IrMo2 [P-3m1], (10-12) surface
functional: ML-r2SCAN
work function φ: 4.46 eV

amorphous As88Ta7Y5 oxide
functional: ML-r2SCAN
remark: a learned potential made the glass
energy of formation: -1.97 eV per atom

SnMn2NiO6 [P1]
functional: ML-r2SCAN+U and HSE06
total (electronic + ionic) dielectric constant: 13.2

Sn3IrLa [Pmn21]
functional: ML-r2SCAN
B_0: 84 GPa

Ba4As2O [I4mm], neutral missing barium atom (v_{Ba}), Ba-rich
functional: ML-r2SCAN+rVV10
E_f: 3.51 eV

Fm-3m PbTe(100) on F-43m ZnTe(110)
functional: ML-r2SCAN+rVV10 with HSE06 band edges
valence band step from the substrate to the film: 0.10 eV

Pd2Ba3 [P63/mmc], (0001) face
functional: ML-r2SCAN
work function φ: 2.19 eV

AgLaSrO2S [P2/m], missing silver atom (v_{Ag})
functional: ML-r2SCAN+rVV10 with HSE06 band edges
remark: further charges may be stable
ε(-/0) − E_v: 0.39 eV

C16H24Cl4As2Li [C2]
functional: ML-r2SCAN+rVV10
electron band mass: 6.1 m0

amorphous Si24Ge19Se57
functional: ML-r2SCAN+D3
remark: a learned potential made the glass
energy of formation: -0.25 eV per atom

FeMnO2 [R-3m]
functional: ML-r2SCAN+U
electron band mass: 0.39 m0

Sn2SeO5 [C2/m], (110) face
functional: an ML model of the study of adsorption in HSE06+D4 (starting from r2SCAN's structures)
adsorption energy ΔE_H calculated with HSE06+D4: 0.55 eV

AgUCl6·3H2O [C2/c]
functional: ML-r2SCAN+U
effective mass of a hole (m*_h): 8.0 m0

Ge11MoO8Se4 [P3m1], (11-20) face
functional: ML-r2SCAN+rVV10
surface energy per unit area: 0.52 J/m2

ZnCaBaSe3 [Cmcm]
functional: ML-r2SCAN+rVV10 and HSE06
total (electronic + ionic) dielectric constant: 11.9

AlZnON [Pmc21], Al/Zn site exchange, charge: 0
functional: ML-r2SCAN
antisite pair formation energy (nearby sites): 0.83 eV

SrMoO3(110) (cubic perovskite structure)–Ga(010) interface
functional: ML-r2SCAN+rVV10
remark: this method failed a lab check
W_sep: 1.46 J/m2

Mn3C2 [R-3c]
functional: ML-r2SCAN
plasma frequency: 3.23 eV

Au3SnZn4Nb9Ta3 [P4mm]
functional: ML-r2SCAN
shear modulus G: 44.2 GPa

K2BiSbTe4 [R-3m], (12-32) surface
functional: ML-r2SCAN+rVV10
surface energy per unit area: 0.34 J/m2

ZrSi2 [P6422], silicon vacancy diffusion, path: the easiest
functional: ML-r2SCAN on a learned potential's paths
activation barrier for hopping: 0.32 eV

CuZn2InSe4 [I-42m], Ti on In's site, in the growth that favours it most
functional: ML-r2SCAN with HSE06 band edges
remark: further charges may be stable
defect formation energy at mid-gap: 0.80 eV

HgC2NH8Cl3 [P21/m]
functional: ML-r2SCAN+rVV10
shear modulus G: 6.2 GPa

Ba3P3O10F [P-1]
functional: ML-r2SCAN
effective mass of a hole (m*_h): 15.4 m0